# Learned estimates of DFT results for real and hypothetical materials

ML-r²SCAN gives a (110) slab of BaCoGe2 [Cmcm, No. 63] a surface energy of 0.70 J/m².
ML-r²SCAN predicts that Zn4OS3 [Pmn21, No. 31] has an electronic permittivity of 5.28.
ML-HSE06 with spin–orbit coupling gives the InP0.8125As0.1875/InP heterojunction on a (001) GaAs substrate (remark: this method failed a lab check) an electron barrier from the first layer into the second of 0.09 eV.
ML-r²SCAN predicts that the Nb–W antisite pair in WNb2 [Immm, No. 71] (charge: 0) has an energy to exchange two nearby atoms of 0.00 eV.
ML-r2SCAN with HSE06's shift gives amorphous Si30Hf29Ba20Ni21 oxide (remark: a learned potential made the glass; this method failed a lab check) an estimated Tauc gap of 5.16 eV.
ML-r2SCAN with HSE06's shift predicts that amorphous tantalum zirconium oxide (Ta0.91Zr0.09O2.455) (remark: a learned potential made the glass; this method failed a lab check) has an estimated Tauc gap of 4.67 eV.
an ML model of a dielectric-dependent hybrid with spin–orbit coupling gives the KNb0.75Ta0.25O3/Sr0.5Ba0.5TiO3 heterojunction on a (001) AgNbO3 substrate (remark: this method failed a lab check) an electron barrier from the first layer into the second of 0.54 eV.
ML-r²SCAN gives a (111) slab of YbAg2 [Fd-3m, No. 227] a work function of 3.30 eV.
ML-r2SCAN with HSE06's shift gives amorphous B52Al31Ba17 oxide (remark: a learned potential made the glass; this method failed a lab check) an estimated Tauc gap of 6.57 eV.
ML-r²SCAN predicts that amorphous silicon yttrium aluminum oxide (Y/(Si+Y+Al) = 0.34, Al/(Si+Y+Al) = 0.11) (remark: a learned potential made the glass) has an estimated gap with tail states of 4.68 eV.
ML-r2SCAN+U gives V5As4Se2O26 [Cc, No. 9] an estimated band gap of 1.08 eV.
ML-r²SCAN predicts that a (0001) slab of Sc2NbHgB4 [P-6m2, No. 187] has a surface energy of 1.43 J/m².
ML-HSE06 gives a missing phosphorus atom (V_P) in CaCdP2O7 [P-1, No. 2] (remark: further charges may be stable) a transition level above valence band (0/-1) of 2.59 eV.
ML-HSEsol predicts that ordered AlSb0.5As0.5 [P-4m2, No. 115] has a static permittivity of 10.7.
ML-HSE06+D3 predicts that In4Si2Se6S [Imm2, No. 44] has an energy of formation of -0.47 eV per atom.
ML-r²SCAN predicts that a (112) slab of CuF4 [I41/amd, No. 141] has an ionization potential of 9.26 eV.
ML-r²SCAN gives Li3Ti3MnAl4Co2Ir3 [F-43m, No. 216] a plasma frequency of 2.12 eV.
ML-HSE06 predicts that Sr2NiH4 [Cmc21] has an electronic permittivity of 5.56.
ML-HSE06 predicts that Ba2CdTeO6 [P1, No. 1] has an estimated band gap of 3.18 eV.
ML-r²SCAN gives a (013) slab of orthorhombic CsAlH4 (from the bulk band edges) an ionization potential of 6.65 eV.
ML-r²SCAN gives GaSbF6 [R-3, No. 148] (remark: without LO-TO splitting) a top optical phonon of 570 cm⁻¹.
ML-r2SCAN+rVV10 with HSE06 band edges predicts that Cu (001) deposited on Sn-terminated SrSnO3 (010) has an electron barrier of 0.92 eV.
ML-r²SCAN predicts that K3Na4Si8Ru [I41/acd, No. 142] has an estimated band gap of 0.56 eV.
ML-r²SCAN gives Pd8Ga2Ag [C2/m, No. 12] a plasma frequency of 4.64 eV.
ML-r²SCAN predicts that a (10-11) slab of Ti5S [R32, No. 155] has a surface energy of 1.88 J/m².
ML-r²SCAN gives crystalline Mo3ScN4 on amorphous HfO2 with 2 O/nm² between them (remark: a learned potential made the glass; this method failed a lab check) an effective work function of 4.43 eV.
ML-r2SCAN+rVV10 predicts that a-C-H-Ga (34 at.% H and 15 at.% Ga, balance C, 2.151 g/cm3) (remark: a learned potential made the glass) has a Young's modulus of 160 GPa.
ML-G0W0 with spin-orbit coupling predicts that K2PtH4 [P42/mnm, No. 136] has an estimated band gap of 5.58 eV.
ML-r2SCAN+D3 predicts that a-Te-Ge-Si-Ga (27 at.% Ge, 16 at.% Si and 5 at.% Ga, balance Te) (remark: a learned potential made the glass) has a formation energy of 0.03 eV/atom.
ML-HSE06 predicts that a (110) slab of Si2LiS4 [C2/m, No. 12] (from the bulk band edges) has an ionization potential of 6.48 eV.
ML-r²SCAN predicts that carbon in nickel at 550 K has a free energy of segregation to grain boundaries of -0.82 eV.
ML-r²SCAN gives SiBrCl2 [P21/c] a mean electron mass of 1.34 electron masses.